# Learned estimates of DFT results for materials that may not exist

Calculations on SnNiMgF₆ in P312, no. 149 with ML-HSE06 yield a predicted bandgap energy of 4.8 eV. With ML-r2SCAN, we obtain for crystalline LaWC2 on amorphous SiO2 (remark: a learned potential made the glass) a W_sep (unrelaxed) of 1.9 J/m^2. With ML-HSE06, we obtain for amorphous As20Ga21Te59 (remark: a learned potential made the glass) a predicted electronic gap not counting tail states of 1.4 eV. With ML-r²SCAN+rVV10, we obtain for Zn3Te2Se in Cmc21 (temperature: 300) a Tr(κL)/3 of the isotopically pure material at 300 K (BTE, r2SCAN functional) of 12 W/m·K. With ML-r²SCAN with HSE06 band edges, we obtain for the point defect v_O in Ru₂Ho₃LiO₈F₂ in C2/c, no. 15 (under the most favorable growth conditions for the defect) (remark: further charges may be stable) an E_form (EF at midgap) of 1.8 eV. With ML-r2SCAN, we obtain for PdFeTe₂ in Pc, no. 7 a predicted bandgap energy of 0.0 eV. With ML-r2SCAN, we obtain for the Al₂CoS₄ (311) surface in Fd3̄m, no. 227 an ionization potential (IP) of 5.9 eV. With ML-HSE06, we obtain for PuS₂ in P4/nmm, no. 129 a predicted bandgap energy of 0.0 eV. Calculations on Ba2Cu3RhGa4 in P-4m2 with ML-r2SCAN yield a modulus of elasticity in shear of 22 GPa. Calculations on TiIn3 in Pm-3m with ML-r2SCAN yield a ΔEf of -0.1 eV atom⁻¹. With ML-r²SCAN+rVV10 with HSE06 band edges, we obtain for the point defect W_Sn in SnTiO₃ in P2₁/m, no. 11 (under the most favorable growth conditions for the defect) (remark: further charges may be stable) an E_form (EF at midgap) of 2.4 eV. Calculations on Hf₄HgB₄Rh₃ in P3m1, no. 156 with ML-r2SCAN yield a ρ(300 K) of 40 μΩ cm. Calculations on Ni₆Ge₂Sb in Cm, no. 8 with ML-r2SCAN yield a predicted bandgap energy of 0.0 eV. With ML-r²SCAN+rVV10 with HSE06 band edges, we obtain for Tl(0001) on ZnF2(110) (rutile structure) a Schottky barrier Φn of 0.6 eV. With ML-HSE06, we obtain for CaMg15Si8 in R3m a high-frequency dielectric constant ε∞ of 14. With ML-r2SCAN, we obtain for amorphous hafnium aluminum lanthanum oxide (Al/(Hf+Al+La) = 0.06, La/(Hf+Al+La) = 0.05) (remark: a learned potential made the glass) a static dielectric constant of 19.